Machine-learning estimates, not calculations

Sr(001) on NbN(001) (rock salt structure); ML-estimated r2SCAN+rVV10 (remark: this method has passed no lab check, and failed one on pairs that react); work of separation (WoS): 1.17 J m-2
CaGe$_{2}$O$_{5}$ (100) [P-1]/GaN (11-20) [P6$_{3}$mc] stack; ML-estimated r2SCAN+rVV10; work of interfacial separation: 1.09 J m-2
P-6m2 NbN(10-10) on Pnma Mg2SiO4(101); ML-estimated r2SCAN+rVV10 (remark: this method failed a lab check: work of separation); work of interfacial separation: 1.35 J m-2
Im-3m Cs(100) on R-3m Ti5Al2C3(0001); ML-estimated r2SCAN+rVV10; work of interfacial separation: 0.66 J m-2
Ag$_{3}$Sn (001) [Pmmn]/KBr (100) [Fm-3m] stack; ML-estimated r2SCAN+rVV10 (remark: this method failed a lab check: work of separation); work of interfacial separation: 0.33 J m-2
Cu3Au(111) on HfN(001) (rock salt structure); ML-estimated r2SCAN+rVV10 (remark: this method has passed no lab check, and failed one on pairs that react); work of separation (WoS): 2.71 J m-2
Y$_{5}$Si$_{3}$ (0001) [P6$_{3}$/mcm]/TiB$_{2}$ (10-11) [P6/mmm] stack; ML-estimated r2SCAN+rVV10; work of interfacial separation: 2.95 J m-2
BaTiO$_{3}$ (11-20) [R3m]/AlGaAs$_{2}$ (112) [P-4m2] [zincblende (110)] stack; ML-estimated r2SCAN+rVV10; work of interfacial separation: 1.41 J m-2
P6322 Ni3N(0001) on P6/mmm TiB2(10-11); ML-estimated r2SCAN+rVV10; work of interfacial separation: 4.54 J m-2
P63/mmc C(0001) on P4/nmm NaMgAs(101); ML-estimated r2SCAN+rVV10 (remark: this method failed a lab check: work of separation); work of interfacial separation: 0.32 J m-2
Tl (0001) [P6$_{3}$/mmc]/As$_{2}$Te$_{3}$ (001) [C2/m] stack; ML-estimated r2SCAN+rVV10 (remark: this method failed a lab check: work of separation); work of interfacial separation: 0.54 J m-2
P-6m2 MoP(10-10) on Fd-3m Ag2MoO4(110); ML-estimated r2SCAN+rVV10 (remark: this method failed a lab check: work of separation); work of interfacial separation: 1.39 J m-2
Pt-terminated PtCoO$_{2}$ (0001)–Al$_{3}$Sc (111) interface; ML-estimated r2SCAN+rVV10 (remark: this method has passed no lab check, and failed one on pairs that react); work of separation (WoS): 5.89 J m-2
W (111) [Im-3m]/RbTmO$_{2}$ (10-14) [R-3m] stack; ML-estimated r2SCAN+rVV10 (remark: this method failed a lab check: work of separation); work of interfacial separation: 1.78 J m-2
Ag (111) [Fm-3m]/MgAl$_{2}$C$_{2}$ (0001) [P-3m1] stack; ML-estimated r2SCAN+rVV10 (remark: this method failed a lab check: work of separation); work of interfacial separation: 1.44 J m-2
Ta$_{2}$B (001) [I4/mcm]/Mo$_{2}$N (100) [I4$_{1}$/amd] stack; ML-estimated r2SCAN+rVV10; work of interfacial separation: 5.19 J m-2
TlF (100) [Pbcm]/RbCl (100) [Fm-3m] stack; ML-estimated r2SCAN+rVV10; work of interfacial separation: 0.24 J m-2
P63/mmc Be(0001) on P63/mmc AlTi4N3(0001); ML-estimated r2SCAN+rVV10; work of interfacial separation: 4.63 J m-2
Fm-3m Pt(110) on Im-3m Cs(110); ML-estimated r2SCAN+rVV10; work of interfacial separation: 1.54 J m-2
TiTe$_{2}$ (0001) [P-3m1]/Hf$_{2}$Si (001) [I4/mcm] stack; ML-estimated r2SCAN+rVV10; work of interfacial separation: 2.14 J m-2
Pr$_{2}$O$_{2}$Te (101) [I4/mmm]/CaGeN$_{2}$ (110) [I-42d] stack; ML-estimated r2SCAN+rVV10; work of interfacial separation: 1.22 J m-2
P-62m Pd2Si(11-21) on Im-3m Ta(110); ML-estimated r2SCAN+rVV10; work of interfacial separation: 4.1 J m-2
BaO-terminated BaTiO$_{3}$ (001)–RuAl (110) interface; ML-estimated r2SCAN+rVV10 (remark: this method failed a lab check: a work of adhesion's change between two substrates); work of separation (WoS): 0.75 J m-2
P4/mbm V3B2(201) on F-43m NdPdBi(110); ML-estimated r2SCAN+rVV10 (remark: this method failed a lab check: work of separation); work of interfacial separation: 2.65 J m-2
Gd$_{2}$BiO$_{2}$ (101) [I4/mmm]/LaRh (010) [Cmcm] stack; ML-estimated r2SCAN+rVV10; work of interfacial separation: 1.29 J m-2
Si$_{2}$N$_{2}$O (110) [Cmc2$_{1}$]/LiO (0001) [P6$_{3}$/mmc] stack; ML-estimated r2SCAN+rVV10; work of interfacial separation: 1.81 J m-2
SrPd$_{2}$ (111) [Fd-3m]/Ba$_{2}$PbO$_{4}$ (110) [I4/mmm] stack; ML-estimated r2SCAN+rVV10 (remark: this method failed a lab check: work of separation); work of interfacial separation: 1.73 J m-2
RbSmO$_{2}$ (0001) [R-3m]/BN (110) [F-43m] stack; ML-estimated r2SCAN+rVV10; work of interfacial separation: 0.43 J m-2
Cmcm CaTi2O4(021) on Fm-3m TaC(100); ML-estimated r2SCAN+rVV10; work of interfacial separation: 2.56 J m-2
V$_{2}$AlC (10-10) [P6$_{3}$/mmc]/Ti$_{2}$GaN (10-10) [P6$_{3}$/mmc] stack; ML-estimated r2SCAN+rVV10; work of interfacial separation: 4.48 J m-2
I4/mcm CoSn2(100) on R-3m Bi2Se3(0001); ML-estimated r2SCAN+rVV10 (remark: this method failed a lab check: work of separation); work of interfacial separation: 0.41 J m-2
PbSe (100) [Fm-3m]/Ba$_{2}$In$_{2}$O$_{5}$ (100) [Ima2] stack; ML-estimated r2SCAN+rVV10; work of interfacial separation: 1.15 J m-2